Estimated by a model fitted to DFT

According to surrogate HSE, the Sc_Zr–Li_i complex in monoclinic zirconium(IV) oxide [P21/c, #14] has a binding energy (positive if they attract) (Fermi level at the host's own trapped hole's level) of 0.12 eV.

According to ML-predicted HSE, the Sb_Ga–K_i complex in zinc-blende gallium monoarsenide has a binding energy (positive if they attract) (Fermi level at the conduction band's bottom) of -0.09 eV.

According to ML-estimated HSE, the In_Ge–Sb_Ge complex in rutile germanium(IV) oxide [P42/mnm, #136] has a binding energy (positive if they attract) (In_Ge(0) + Sb_Ge(+1) → In_Ge–Sb_Ge(+1)) of 0.14 eV.

According to ML-predicted HSE, the Ge_Mg–F_i complex in magnesium monoxide [Fm-3m, #225] has a binding energy (positive if they attract) (Fermi level at the valence band's top) of -0.59 eV.

According to ML-estimated HSE, the V_Ga–O_i complex in cubic gallium monophosphide has a binding energy (positive if they attract) (between neutral defects) of 1.19 eV.

According to ML-estimated HSE, the As_O–Be_Si complex in sinoite (disilicon dinitride oxide) has a binding energy (positive if they attract) (between neutral defects) of 3.47 eV.

According to ML-predicted HSE, the Ni_i–O_i complex in diamond (carbon) has a binding energy (positive if they attract) (Ni_i(-1) + O_i(0) → Ni_i–O_i(-1)) of 2.34 eV.

At the ML-HSE level, the Bi_Si–Li_i complex in 4H-carborundum [P63mc, #186] shows a binding energy (positive if they attract) (Fermi level at the valence band's top) of -0.23 eV.

At the surrogate HSE level, Li on W's site next to Mg on W's site in 2H-WSe2 [P63/mmc] shows a binding energy (positive if they attract) (Fermi level at the valence band's top) of 1.69 eV.

At the ML-predicted HSE level, interstitial F next to interstitial N in diamond cubic Si [Fd-3m] shows a binding energy (positive if they attract) (F_i(+1) + N_i(-1) → F_i–N_i(0)) of 2.15 eV.

At the ML-HSE level, the V_O–C_i complex in α-quartz silicon(IV) oxide [P3221, #154] shows a binding energy (positive if they attract) (between neutral defects) of 2.25 eV.

At the ML-estimated HSE level, the Mg_Zr–Ti_Hf complex in hafnium zirconate [Pc, #7] (an ordered alloy) shows a binding energy (positive if they attract) (Mg_Zr(+1) + Ti_Hf(+1) → Mg_Zr–Ti_Hf(+2)) of 0.26 eV.

According to ML-estimated HSE, B on Hf's site next to interstitial F in HfO2 [Pca21] has a binding energy (positive if they attract) (B_Hf(+1) + F_i(0) → B_Hf–F_i(+1)) of 1.66 eV.

According to estimated HSE, the P_Ca–N_i complex in calcium difluoride [Fm-3m, #225] has a binding energy (positive if they attract) (P_Ca(+3) + N_i(+1) → P_Ca–N_i(+4)) of -0.04 eV.

At the estimated HSE level, the In_Si–Ti_Si complex in zircon-type hafnium(IV) silicate shows a binding energy (positive if they attract) (In_Si(-1) + Ti_Si(0) → In_Si–Ti_Si(-1)) of 0.06 eV.

According to estimated HSE, the C_As–N_i complex in CuAu-I ordered InGaAs2 (an ordered alloy) has a binding energy (positive if they attract) (C_As(-1) + N_i(+1) → C_As–N_i(0)) of 1.28 eV.

According to ML-predicted HSE, Be on Zn's site next to interstitial Cu in ZnTe [F-43m] has a binding energy (positive if they attract) (Be_Zn(0) + Cu_i(+1) → Be_Zn–Cu_i(+1)) of 0.18 eV.

At the ML-estimated HSE level, the As_S–Be_i complex in 2H-tungsten(IV) sulfide [P63/mmc, #194] shows a binding energy (positive if they attract) (between neutral defects) of 1.54 eV.

According to ML-predicted HSE, the Li_Al–V_O complex in α-aluminum(III) oxide has a binding energy (positive if they attract) (Li_Al(-2) + v_O(+2) → Li_Al–v_O(0)) of 2.62 eV.

According to ML-predicted HSE, the Ca_Zn–In_Zn complex in wurtzite zinc monoxide [P63mc, #186] has a binding energy (positive if they attract) (between neutral defects) of 0.01 eV.

At the surrogate HSE level, the Ca_Mo–Mg_Mo complex in molybdenite (moly disulfide) [P63/mmc, #194] shows a binding energy (positive if they attract) (Ca_Mo(-2) + Mg_Mo(-1) → Ca_Mo–Mg_Mo(-3)) of 0.25 eV.

At the ML-HSE level, the F_Te–V_Te complex in zinc-blende cadmium(II) telluride shows a binding energy (positive if they attract) (F_Te(+1) + v_Te(0) → F_Te–v_Te(+1)) of 0.51 eV.

At the ML-estimated HSE level, the complex formed by boron incorporated on the aluminum sublattice and bromine incorporated on the arsenic sublattice in AlAs shows a binding energy (positive if they attract) (B_Al(0) + Br_As(0) → B_Al–Br_As(0)) of 0.43 eV.

At the surrogate HSE level, the La_Ga–H_i complex in monoclinic gallium sesquioxide shows a binding energy (positive if they attract) (Fermi level at the conduction band's bottom) of 0.18 eV.